an ML model of a dielectric-dependent hybrid + SOC gives the junction between β-Al₀.₂₅In₀.₂₅Ga₁.₅O₃ and β-Ga₁.₂₅Al₀.₇₅O₃, (010) orientation, at the in-plane lattice constant of β-AlIn₀.₅Ga₀.₅O₃ (remark: this method failed a lab check) a hole barrier from the first layer into the second of -0.02 eV.
an ML model of a dielectric-dependent hybrid + SOC gives the junction between β-In₀.₅Al₀.₅GaO₃ and β-Ga₁.₇₅Al₀.₂₅O₃, (001) orientation, at the in-plane lattice constant of β-Ga₂O₃ (remark: this method failed a lab check) a hole barrier from the first layer into the second of 0.22 eV.
an ML model of a dielectric-dependent hybrid + SOC gives the junction between strontium stannate and silver tantalate, (001) orientation, at the in-plane lattice constant of BiSc₀.₂₅In₀.₇₅O₃ (remark: this method failed a lab check) a hole barrier from the first layer into the second of -1.06 eV.
an ML model of a dielectric-dependent hybrid + SOC predicts that the junction between lead metastannate and lanthanum indate, (001) orientation, at the in-plane lattice constant of Ba₀.₅Pb₀.₅SnO₃ (remark: this method failed a lab check) has a hole barrier from the first layer into the second of 0.42 eV.
an ML model of a dielectric-dependent hybrid + SOC gives the junction between strontium titanate and sodium tantalate, (001) orientation, at the in-plane lattice constant of K₀.₅Ag₀.₅Ta₀.₂₅Nb₀.₇₅O₃ (remark: this method failed a lab check) a hole barrier from the first layer into the second of 0.46 eV.
an ML model of a dielectric-dependent hybrid + SOC predicts that the junction between La₀.₅Bi₀.₅Ga₀.₇₅In₀.₂₅O₃ and AgNb₀.₅Ta₀.₅O₃, (001) orientation, at the in-plane lattice constant of SrTiO₃ (remark: this method failed a lab check) has a hole barrier from the first layer into the second of -0.06 eV.
an ML model of a dielectric-dependent hybrid + SOC predicts that the junction between BaTi₀.₅Sn₀.₅O₃ and silver niobate, (001) orientation, at the in-plane lattice constant of KTaO₃ (remark: this method failed a lab check) has a hole barrier from the first layer into the second of -1.00 eV.
an ML model of a dielectric-dependent hybrid + SOC gives the junction between β-Ga₁.₇₅In₀.₂₅O₃ and β-Ga₀.₇₅Al₁.₂₅O₃, (001) orientation, at the in-plane lattice constant of β-Ga₂O₃ (remark: this method failed a lab check) a hole barrier from the first layer into the second of 0.19 eV.
an ML model of a dielectric-dependent hybrid + SOC predicts that the junction between Sr₀.₅Ba₀.₅HfO₃ and Pb₀.₅Ba₀.₅TiO₃, (001) orientation, at the in-plane lattice constant of BaTiO₃ (remark: this method failed a lab check) has a hole barrier from the first layer into the second of -1.30 eV.
an ML model of a dielectric-dependent hybrid + SOC gives the junction between calcium stannate and strontium hafnate, (001) orientation, at the in-plane lattice constant of PrScO₃ (remark: this method failed a lab check) a hole barrier from the first layer into the second of -0.23 eV.
an ML model of a dielectric-dependent hybrid + SOC gives the junction between β-AlGa₀.₇₅In₀.₂₅O₃ and β-AlGaO₃, (010) orientation, at the in-plane lattice constant of β-Al₀.₅Ga₁.₅O₃ (remark: this method failed a lab check) a hole barrier from the first layer into the second of -0.06 eV.
an ML model of a dielectric-dependent hybrid + SOC predicts that PbHf0.25Ti0.75O3/Sr0.5Pb0.5Zr0.75Ti0.25O3 on LaScO3(001) (remark: this method failed a lab check) has a hole barrier from the first layer into the second of 0.05 eV.
an ML model of a dielectric-dependent hybrid + SOC predicts that the junction between Pb₀.₅Ba₀.₅TiO₃ and lead titanate, (001) orientation, at the in-plane lattice constant of NaTa₀.₇₅Nb₀.₂₅O₃ (remark: this method failed a lab check) has a hole barrier from the first layer into the second of -0.15 eV.
an ML model of a dielectric-dependent hybrid + SOC predicts that β-Al1.25Ga0.75O3/β-Al0.25In0.25Ga1.5O3 on β-AlIn0.25Ga0.75O3(010) (remark: this method failed a lab check) has a hole barrier from the first layer into the second of -0.09 eV.
an ML model of a dielectric-dependent hybrid + SOC predicts that PbHf0.25Ti0.75O3/LaScO3 on SrZrO3(001) (remark: this method failed a lab check) has a hole barrier from the first layer into the second of 0.97 eV.
an ML model of a dielectric-dependent hybrid + SOC predicts that the junction between lead metastannate and KNb₀.₂₅Ta₀.₇₅O₃, (001) orientation, at the in-plane lattice constant of CaZr₀.₇₅Ti₀.₂₅O₃ (remark: this method failed a lab check) has a hole barrier from the first layer into the second of 0.60 eV.
an ML model of a dielectric-dependent hybrid + SOC predicts that the junction between β-Al₁.₅In₀.₂₅Ga₀.₂₅O₃ and β-In₀.₂₅Al₀.₇₅GaO₃, (001) orientation, at the in-plane lattice constant of β-Al₁.₅In₀.₂₅Ga₀.₂₅O₃ (remark: this method failed a lab check) has a hole barrier from the first layer into the second of -0.27 eV.
an ML model of a dielectric-dependent hybrid + SOC gives the junction between β-Ga₀.₅Al₁.₅O₃ and β-Ga₁.₇₅In₀.₂₅O₃, (001) orientation, at the in-plane lattice constant of β-AlIn₀.₂₅Ga₀.₇₅O₃ (remark: this method failed a lab check) a hole barrier from the first layer into the second of -0.31 eV.
an ML model of a dielectric-dependent hybrid + SOC gives the junction between SrSn₀.₂₅Zr₀.₇₅O₃ and silver niobate, (001) orientation, at the in-plane lattice constant of KTa₀.₇₅Sb₀.₂₅O₃ (remark: this method failed a lab check) a hole barrier from the first layer into the second of -1.34 eV.
an ML model of a dielectric-dependent hybrid + SOC gives the junction between β-Al₀.₅In₀.₂₅Ga₁.₂₅O₃ and β-In₀.₅Al₀.₅GaO₃, (010) orientation, at the in-plane lattice constant of β-Al₀.₇₅Ga₁.₂₅O₃ (remark: this method failed a lab check) a hole barrier from the first layer into the second of -0.13 eV.
an ML model of a dielectric-dependent hybrid + SOC predicts that SrZrO3/KNbO3 on BaSnO3(001) (remark: this method failed a lab check) has a hole barrier from the first layer into the second of -0.72 eV.
an ML model of a dielectric-dependent hybrid + SOC gives the junction between β-Al₁.₂₅In₀.₅Ga₀.₂₅O₃ and β-Ga₁.₅In₀.₅O₃, (001) orientation, at the in-plane lattice constant of β-Al₀.₇₅In₀.₂₅GaO₃ (remark: this method failed a lab check) a hole barrier from the first layer into the second of -0.26 eV.
an ML model of a dielectric-dependent hybrid + SOC predicts that the junction between KNb₀.₂₅Ta₀.₇₅O₃ and lanthanum aluminate, (001) orientation, at the in-plane lattice constant of Ba₀.₅Pb₀.₅Hf₀.₇₅Sn₀.₂₅O₃ (remark: this method failed a lab check) has a hole barrier from the first layer into the second of 0.05 eV.
an ML model of a dielectric-dependent hybrid + SOC gives the junction between β-AlGa₀.₇₅In₀.₂₅O₃ and β-In₀.₅Al₁.₅O₃, (010) orientation, at the in-plane lattice constant of β-In₀.₂₅Ga₁.₇₅O₃ (remark: this method failed a lab check) a hole barrier from the first layer into the second of 0.17 eV.
an ML model of a dielectric-dependent hybrid + SOC gives the junction between lead titanate and SrTi₀.₅Sn₀.₅O₃, (001) orientation, at the in-plane lattice constant of SrZrO₃ (remark: this method failed a lab check) a hole barrier from the first layer into the second of 1.28 eV.
an ML model of a dielectric-dependent hybrid + SOC gives the junction between Pb₀.₅Sr₀.₅TiO₃ and SrSn₀.₅Zr₀.₅O₃, (001) orientation, at the in-plane lattice constant of CaZr₀.₅Ge₀.₅O₃ (remark: this method failed a lab check) a hole barrier from the first layer into the second of 1.76 eV.
an ML model of a dielectric-dependent hybrid + SOC predicts that the junction between strontium zirconate and BiYO₃, (001) orientation, at the in-plane lattice constant of LaScO₃ (remark: this method failed a lab check) has a hole barrier from the first layer into the second of -1.57 eV.
an ML model of a dielectric-dependent hybrid + SOC predicts that the junction between sodium tantalate and KNb₀.₇₅Ta₀.₂₅O₃, (001) orientation, at the in-plane lattice constant of K₀.₅Na₀.₅TaO₃ (remark: this method failed a lab check) has a hole barrier from the first layer into the second of -0.18 eV.
an ML model of a dielectric-dependent hybrid + SOC predicts that the junction between BaTi₀.₅Hf₀.₅O₃ and YLuO₃, (001) orientation, at the in-plane lattice constant of NdGaO₃ (remark: this method failed a lab check) has a hole barrier from the first layer into the second of -0.62 eV.
an ML model of a dielectric-dependent hybrid + SOC gives the junction between β-Ga₁.₅Al₀.₅O₃ and β-AlGa₀.₅In₀.₅O₃, (2̄01) orientation, at the in-plane lattice constant of β-Ga₂O₃ (remark: this method failed a lab check) a hole barrier from the first layer into the second of -0.26 eV.
an ML model of a dielectric-dependent hybrid + SOC gives the junction between Pb₀.₅Sr₀.₅TiO₃ and LaSc₀.₇₅Ga₀.₂₅O₃, (001) orientation, at the in-plane lattice constant of PrScO₃ (remark: this method failed a lab check) a hole barrier from the first layer into the second of 0.99 eV.
an ML model of a dielectric-dependent hybrid + SOC gives BiScO3/Ba0.5Pb0.5ZrO3 on Ba0.5Pb0.5ZrO3(001) (remark: this method failed a lab check) a hole barrier from the first layer into the second of 0.19 eV.